{"compound": "Al3AuSc4", "space_group": "No. 123", "method": "ML-DFT (r2SCAN)", "second-order elastic constant C11 [GPa]": 110}
{"compound": "LaMg2Ir2", "space_group": "P4/mbm", "method": "ML-DFT (r2SCAN)", "second-order elastic constant C11 [GPa]": 158}